Surrogate-model predictions

The Ti_Si–Ti_Si center in 4H-SiC [P63mc] was studied in ML-estimated HSE06, where its Eb (positive if bound) for Fermi level at the valence band maximum equals 0.11 eV.